{"formula": "a-Te-Se-Ge (12 at.% Se and 11 at.% Ge, balance Te)", "xc": "ML-r2SCAN with HSE06's shift", "remark": "a learned potential made the glass; this method failed a lab check", "estimated Tauc optical gap [eV]": 0.63}